Surrogate-model predictions

zinc-blende SiGe [#216], Cuᵢ–Beᵢ center, ordered arrangement of the alloy atoms / ML-estimated DFT-HSE06 / Eb for neutral defects (positive means attraction) 0.58 eV
wurtzite ZnO [P63mc], La on Zn's site next to a vacancy of O / ML-estimated DFT-HSE06 / Eb for La_Zn[+] + Va_O[0] → (La_Zn-Va_O)[+] (positive means attraction) 0.29 eV
monoclinic HfO2 [P21/c], N on O's site next to Sc on Hf's site / ML-DFT-HSE06 / Eb for N_O[4+] + Sc_Hf[0] → (N_O-Sc_Hf)[4+] (positive means attraction) 1.66 eV
hexagonal lanthanum(III) oxide, Mg_La–Lu_La center / estimated DFT-HSE06 / Eb for Lu_La[0] + Mg_La[-] → (Lu_La-Mg_La)[-] (positive means attraction) 0.13 eV
anatase (titania), Cᵢ–Mo_Ti center / ML-estimated DFT-HSE06 / Eb for Mo_Ti[2+] + Cᵢ[4+] → (Mo_Ti-Cᵢ)[6+] (positive means attraction) -0.67 eV
quartz (silicon dioxide) [#154], Cuᵢ–P_O center / ML-estimated DFT-HSE06 / Eb for P_O[-] + Cuᵢ[-] → (P_O-Cuᵢ)[2-] (positive means attraction) 0.24 eV
gallium antimonide, Ti_Ga–In_Ga center / ML-DFT-HSE06 / Eb for neutral defects (positive means attraction) 0.01 eV
beta-silicon nitride, Na_Si–Hf_Si center / ML-DFT-HSE06 / Eb for Hf_Si[0] + Na_Si[-] → (Hf_Si-Na_Si)[-] (positive means attraction) 0.7 eV
zinc-blende GaP [F-43m], Cd on Ga's site next to Li on Ga's site / ML-DFT-HSE06 / Eb for Cd_Ga[-] + Li_Ga[2-] → (Cd_Ga-Li_Ga)[3-] (positive means attraction) -0.67 eV
4H-SiC [P63mc], vanadium (V, which isn't a vacancy) on C's site next to interstitial H / ML-predicted DFT-HSE06 / Eb for Fermi level in the middle of the gap (positive means attraction) 1.21 eV
IGZO [#10], Mg_Ga–Cd_Ga center, ordered arrangement of the alloy atoms / ML-estimated DFT-HSE06 / Eb for Cd_Ga[0] + Mg_Ga[0] → (Cd_Ga-Mg_Ga)[0] (positive means attraction) 0.3 eV
2H-molybdenum(IV) sulfide, Naᵢ–Naᵢ center / estimated DFT-HSE06 / Eb for Naᵢ[+] + Naᵢ[+] → (Naᵢ-Naᵢ)[2+] (positive means attraction) -0.37 eV
sinoite (disilicon dinitride oxide), Cuᵢ–B_Si center / estimated DFT-HSE06 / Eb for B_Si[0] + Cuᵢ[+] → (B_Si-Cuᵢ)[+] (positive means attraction) 1.89 eV
aluminum nitride, Cᵢ–Si_Al center / surrogate DFT-HSE06 / Eb for Si_Al[+] + Cᵢ[0] → (Si_Al-Cᵢ)[+] (positive means attraction) 0.48 eV
zinc-blende AlAs [F-43m], Si on As's site next to interstitial Cu / surrogate DFT-HSE06 / Eb for Si_As[-] + Cuᵢ[+] → (Si_As-Cuᵢ)[0] (positive means attraction) 0.65 eV
monoclinic zirconium oxide, Ca_Zr–Ba_Zr center / ML-DFT-HSE06 / Eb for Ba_Zr[2-] + Ca_Zr[2-] → (Ba_Zr-Ca_Zr)[4-] (positive means attraction) -0.45 eV
cubic scandium(III) oxide, Niᵢ–Mnᵢ center / surrogate DFT-HSE06 / Eb for neutral defects (positive means attraction) 0.49 eV
gallium(III) nitride, Mnᵢ–Va_N center / estimated DFT-HSE06 / Eb for Va_N[0] + Mnᵢ[0] → (Va_N-Mnᵢ)[0] (positive means attraction) 2.13 eV
gallium(III) arsenide, P_As–La_Ga center / surrogate DFT-HSE06 / Eb for neutral defects (positive means attraction) 0.16 eV
bixbyite In2O3 [Ia-3], Be on In's site next to La on In's site / ML-DFT-HSE06 / Eb for Fermi level at the host's own trapped hole's level (positive means attraction) 0.53 eV
theta-aluminium oxide, Zr_Al–Sr_Al center / estimated DFT-HSE06 / Eb for Sr_Al[0] + Zr_Al[+] → (Sr_Al-Zr_Al)[+] (positive means attraction) 0.32 eV
zinc-blende ZnS, Zr_Zn–C_S center / ML-predicted DFT-HSE06 / Eb for neutral defects (positive means attraction) 4.34 eV
antiferrodistortive strontium titanium oxide, Beᵢ–Mn_Sr center / ML-estimated DFT-HSE06 / Eb for Mn_Sr[0] + Beᵢ[2+] → (Mn_Sr-Beᵢ)[2+] (positive means attraction) 0.49 eV
germanium, Beᵢ–Si_Ge center / ML-DFT-HSE06 / Eb for Fermi level at the conduction band minimum (positive means attraction) 0.26 eV
zinc telluride, P_Te–Ga_Zn center / estimated DFT-HSE06 / Eb for Ga_Zn[+] + P_Te[-] → (Ga_Zn-P_Te)[0] (positive means attraction) 0.64 eV
beta-gallia [#12], Lu_Ga–Hf_Ga center / ML-DFT-HSE06 / Eb for neutral defects (positive means attraction) 0.07 eV
indium(III) phosphide, C_In–B_In center / ML-DFT-HSE06 / Eb for neutral defects (positive means attraction) 0.1 eV
2H-tungsten diselenide, defect pair of a vanadium interstitial and a substitutional Sr impurity at the W site / surrogate DFT-HSE06 / Eb for neutral defects (positive means attraction) 2.78 eV
magnesia, Feᵢ–Nb_Mg center / ML-DFT-HSE06 / Eb for Fermi level at the conduction band minimum (positive means attraction) 1.05 eV
cadmium telluride, Ti_Cd–P_Cd center / ML-estimated DFT-HSE06 / Eb for neutral defects (positive means attraction) 0.08 eV
silicon, S_Si–Co_Si center / ML-DFT-HSE06 / Eb for Co_Si[0] + S_Si[+] → (Co_Si-S_Si)[+] (positive means attraction) 1.58 eV
HZO [#7], Sc_Hf–As_Zr center, ordered arrangement of the alloy atoms / surrogate DFT-HSE06 / Eb for As_Zr[3-] + Sc_Hf[-] → (As_Zr-Sc_Hf)[4-] (positive means attraction) -0.2 eV